Learned estimates of DFT results for real and hypothetical materials (not calculations):

| formula | symmetry | system | functional | remark | result |
|---|---|---|---|---|---|
| a-Ge6Se22Si9Te63 | - | - | ML-r2SCAN with HSE06's shift | a learned potential made the glass; this method failed a lab check | estimated optical band gap Eg from the Tauc plot 0.8 eV |
| Na4Nb2O7 | Pmn21 | W dopant on a Nb site | ML-hybrid DFT (HSE06) | further charges may be stable | E(−1/0) - E_VBM 4.8 eV |